crystal; space group; functional; predicted band gap [eV]
GaCa15YSi7O32; Pm; ML-PBE0; 6.79
BaAg2ScSe4; I222; ML-HSE; 0.00
Ca2ScSbO6; C2/m; ML-HSE; 5.63
K3(TeO3)(OH); P21/m; ML-HSE; 5.04
C24H24CoN2O8; P-1; ML-HSE; 3.21
Ba2AlTaO6; Fm-3m; ML-HSE; 5.13
Sc5In2Sb; I4/mcm; ML-HSE; 0.00
Hf3Sb; P3m1; ML-HSE; 0.00
MnTi3O8; P2; ML-DD-r2SCANH with spin-orbit coupling; 3.12
CsCuW2V2O12; P-1; ML-DD-r2SCANH with spin-orbit coupling; 2.31
Y6NP3S2; C2/m; ML-HSE; 0.00
Li10Rh2H7; P-3m1; ML-HSE; 0.00
Na2Cu3(O2)4; C2/c; ML-DD-r2SCANH with spin-orbit coupling; 2.26
Mn23Si6; Fm-3m; ML-HSE; 0.00
InAg2PSe2S5; Pnma; ML-HSE; 2.45
B4As3S4; P312; ML-G0W0 with spin-orbit coupling; 2.47
CsRb2GaF6; C2/m; ML-HSE; 8.04
RbAg2Br3; Cmcm; ML-HSE; 3.17
CdZn4Te5; I-4; ML-DD-RSH-CAM with spin-orbit coupling; 2.21
ordered Cs0.5Rb0.5SbOF4; P-1; ML-HSE; 5.54
YMn7Si16O40(O2)4; P1; ML-HSE; 2.72
RbBa2BiSi4O12; Amm2; ML-HSE; 5.57
Fe3TcO8; C2; ML-HSE; 1.75
Ge3BC3P; R3m; ML-GW (G0W0@r2SCAN); 1.94